Predictions of a model fitted to DFT for possibly hypothetical materials (not first-principles results)

[ML-r2SCAN] LiCr(TeO3)2 (I-42d), neutral Li vacancy, Li-rich: formation enthalpy = 4.6 eV
[ML-r2SCAN] Sr9LiTe3N4 (Imm2), neutral N vacancy, N-rich: formation enthalpy = 1.2 eV
[ML-r2SCAN+U] nickel chromium oxide (NiCrO4) (No. 63), neutral missing O atom (v_O), O-rich chemical potentials: formation enthalpy = 3.4 eV
[ML-r2SCAN+rVV10] Tm4MnCu2GeTe2S8 (No. 5), neutral missing Mn atom (v_Mn), Mn-rich chemical potentials: formation enthalpy = 2.2 eV
[ML-r2SCAN+rVV10] Ca7Mg4Sb4Te5 (R-3m), neutral Te vacancy, Te-rich: formation enthalpy = 4.7 eV
[ML-r2SCAN] Fe-Ba compound FeBa3 (No. 221), neutral missing Fe atom (v_Fe), Fe-rich chemical potentials: formation enthalpy = -0.1 eV
[ML-r2SCAN] MnNiGe (P-3m1), neutral Ge vacancy, Ge-rich: formation enthalpy = 1.7 eV
[ML-r2SCAN] magnesium palladium phosphide (Mg2Pd5P) (No. 55), neutral missing Mg atom (v_Mg), Mg-rich chemical potentials: formation enthalpy = 2.2 eV
[ML-r2SCAN+rVV10] magnesium cadmium sulfide (MgCd7S8) (No. 216), neutral missing Mg atom (v_Mg), Mg-rich chemical potentials: formation enthalpy = 6.3 eV
[ML-r2SCAN] cadmium nickel arsenide (CdNi5As3) (No. 63), neutral missing Ni atom (v_Ni), Ni-rich chemical potentials: formation enthalpy = 0.4 eV
[ML-r2SCAN] LiAgS2 (P3m1), neutral Ag vacancy, Ag-rich: formation enthalpy = 0.7 eV
[ML-r2SCAN] Sr3IrO6 (R-3), neutral Sr vacancy, Sr-rich: formation enthalpy = 8.4 eV